{"compound": "Ba1 Cr2 Cu1 O8", "space_group": "P-1", "method": "ML-r²SCAN+U", "remark": "without LO-TO splitting", "highest zone-center phonon [cm-1]": 973}
{"compound": "Ba1 Co1 N2 Sr1", "space_group": "C2/m", "method": "ML-DFT (r2SCAN)", "remark": "without LO-TO splitting", "highest zone-center phonon [cm-1]": 661}
{"compound": "Cr1 Cu3 Se4", "space_group": "P-43m", "method": "ML-r²SCAN+rVV10", "remark": "without LO-TO splitting", "highest zone-center phonon [cm-1]": 330}
{"compound": "LiGeTaO5", "space_group": "P31m", "method": "ML-DFT (r2SCAN)", "remark": "without LO-TO splitting", "highest zone-center phonon [cm-1]": 946}
{"compound": "Al3 Ba3 Co2", "space_group": "P6₃/mmc", "method": "ML-DFT (r2SCAN)", "remark": "without LO-TO splitting", "highest zone-center phonon [cm-1]": 346}
{"compound": "C1 Sn1 Tb3", "space_group": "Pm-3m", "method": "ML-DFT (r2SCAN)", "remark": "without LO-TO splitting", "highest zone-center phonon [cm-1]": 395}
{"compound": "K2 La4 O4 Te3", "space_group": "I4/mmm", "method": "ML-r²SCAN+U", "remark": "without LO-TO splitting", "highest zone-center phonon [cm-1]": 475}
{"compound": "K4S3", "space_group": "Pnnm", "method": "ML-r²SCAN+rVV10", "remark": "without LO-TO splitting", "highest zone-center phonon [cm-1]": 387}
{"compound": "Al1 Ca1 Ge1 H1", "space_group": "P3m1", "method": "ML-DFT (r2SCAN)", "remark": "without LO-TO splitting", "highest zone-center phonon [cm-1]": 1291}
{"compound": "Mg4 S6 Sn1", "space_group": "F-43m", "method": "ML-DFT (r2SCAN)", "remark": "without LO-TO splitting", "highest zone-center phonon [cm-1]": 375}
{"compound": "Ag2 S3 Ti1", "space_group": "Fddd", "method": "ML-DFT (r2SCAN)", "remark": "without LO-TO splitting", "highest zone-center phonon [cm-1]": 363}
{"compound": "Zn2MoO4(ThO3)", "space_group": "P21", "method": "ML-DFT (r2SCAN)", "remark": "without LO-TO splitting", "highest zone-center phonon [cm-1]": 924}
{"compound": "Ra6Sn3Bi4S16O2", "space_group": "P-1", "method": "ML-DFT (r2SCAN)", "remark": "without LO-TO splitting", "highest zone-center phonon [cm-1]": 537}
{"compound": "Fe1 O24 P6 Ti4", "space_group": "R-3", "method": "ML-r²SCAN+U", "remark": "without LO-TO splitting", "highest zone-center phonon [cm-1]": 1249}
{"compound": "Fe2 O4 Sr1", "space_group": "P6₃", "method": "ML-DFT (r2SCAN)", "remark": "without LO-TO splitting", "highest zone-center phonon [cm-1]": 778}
{"compound": "Mg2 O4 Pd1", "space_group": "Cmmm", "method": "ML-r²SCAN+U", "remark": "without LO-TO splitting", "highest zone-center phonon [cm-1]": 611}
{"compound": "K3 Lu7 Na4 O16 Sn1", "space_group": "R3m", "method": "ML-hybrid DFT (HSE06)", "remark": "without LO-TO splitting", "highest zone-center phonon [cm-1]": 642}
{"compound": "As6 O25 Si5", "space_group": "R-3", "method": "ML-DFT (r2SCAN)", "remark": "without LO-TO splitting", "highest zone-center phonon [cm-1]": 1128}
{"compound": "O5 Ra2 Te1", "space_group": "Pnma", "method": "ML-hybrid DFT (HSE06)", "remark": "without LO-TO splitting", "highest zone-center phonon [cm-1]": 755}
{"compound": "Cu4 La4 O4 S1 Se3", "space_group": "P4mm", "method": "ML-DFT (r2SCAN)", "remark": "without LO-TO splitting", "highest zone-center phonon [cm-1]": 481}
{"compound": "Bi2 Cr1 O6", "space_group": "P4₂/mnm", "method": "ML-r²SCAN+U", "remark": "without LO-TO splitting", "highest zone-center phonon [cm-1]": 667}
{"compound": "As1 F2 Mg2 Sb1 Zn2", "space_group": "P4mm", "method": "ML-DFT (r2SCAN)", "remark": "without LO-TO splitting", "highest zone-center phonon [cm-1]": 341}
{"compound": "Ba2Tl2InAg4Br11", "space_group": "P-1", "method": "ML-r²SCAN+rVV10", "remark": "without LO-TO splitting", "highest zone-center phonon [cm-1]": 172}
{"compound": "Co4 N4 Nb1", "space_group": "P4₂/nmc", "method": "ML-DFT (r2SCAN)", "remark": "without LO-TO splitting", "highest zone-center phonon [cm-1]": 787}
{"compound": "Zn3CdHg2Te6", "space_group": "R3m", "method": "ML-r²SCAN+rVV10", "remark": "without LO-TO splitting", "highest zone-center phonon [cm-1]": 189}
{"compound": "spinel HgAl₂S₄", "method": "ML-DFT (r2SCAN)", "remark": "without LO-TO splitting", "highest zone-center phonon [cm-1]": 439}
{"compound": "B4 W3", "space_group": "Immm", "method": "ML-DFT (r2SCAN)", "remark": "without LO-TO splitting", "highest zone-center phonon [cm-1]": 794}
{"compound": "Cr1 F7 La1", "space_group": "P2", "method": "ML-r²SCAN+U", "remark": "without LO-TO splitting", "highest zone-center phonon [cm-1]": 679}
{"compound": "Ca4 Fe1 O8 Ta1", "space_group": "Cmmm", "method": "ML-r²SCAN+U", "remark": "without LO-TO splitting", "highest zone-center phonon [cm-1]": 852}
{"compound": "C1 Co1 Rb1 S4", "space_group": "P2₁2₁2₁", "method": "ML-r²SCAN+rVV10", "remark": "without LO-TO splitting", "highest zone-center phonon [cm-1]": 999}
{"compound": "O11 Ta2 Y4", "space_group": "P-1", "method": "ML-hybrid DFT (HSE06)", "remark": "without LO-TO splitting", "highest zone-center phonon [cm-1]": 857}
{"compound": "BaAg2SiS4", "space_group": "I222", "method": "ML-r²SCAN+rVV10", "remark": "without LO-TO splitting", "highest zone-center phonon [cm-1]": 508}